None of the values below was calculated or measured; each is a machine-learned estimate of what the named method would yield. Some random noise has been added.

Estimated r2SCAN predicts the interfacial work of separation for Pb(001) in contact with Si-ended A15-type Mo3Si(110) across an interface containing 0.81 ML of H (remark: not checked against measurements) to be 0.62 J/m2.
Result for Ge (Fd-3m) containing an extra Pd atom between lattice sites and a substitutional Si atom as nearest neighbours, estimated HSE06 level, pair dissociation energy (energy needed to split the neutral pair into isolated neutral defects): 0.59 eV.
For the bulk-to-interface transfer energy (dopant energy at the best interface site minus that in the semiconductor) of the ZrB12/Si(110) heterointerface hosting Se on the Si sublattice (remark: an idealized interface), estimated r2SCAN yields -1.21 eV.
For reference, the estimated r2SCAN interface segregation energy (lowest-energy interface site minus semiconductor bulk site) for an extra Al atom between lattice sites at the interface of Si(001) with an overlayer of Pt5Ga3 (remark: an idealized interface) is -2.61 eV.
This section concerns Ir(111) deposited over 9.2 atoms/nm² of Ti on HfO2(111) (baddeleyite structure) (remark: not checked against measurements), whose relaxed film-substrate work of separation in estimated r2SCAN is 1.7 J/m2.
The table lists the estimated r2SCAN film-substrate work of separation (including relaxation, with the impurity remaining on the surface where it is more stable) for a layer of Fe(110) on a substrate of Co-ended CoSi(111) (FeSi structure) with a sheet density of 9.0e14 C atoms per cm² sandwiched between them (remark: not checked against measurements) as 3.01 J/m2.
Going by estimated HSE06, the cluster binding energy (isolated neutral vacancy and dopants minus the neutral cluster) for the S2Al2V cluster in silicon should be 7.1 eV.
The estimated HSE06 pairwise binding energy for a complex of C occupying one Si site and the Na-on-Si substitution at nearest-neighbour separation in SiGe, ordered as zinc blende (the real alloy is random) (remark: all defects neutral) is about 0.3 eV.
Estimated r2SCAN predicts the segregation energy (minimum dopant energy over interface sites minus its energy within the semiconductor) for an interface between W5Si3 and Si(111) containing an extra C atom between lattice sites (remark: an idealized interface) to be about -1.9 eV.
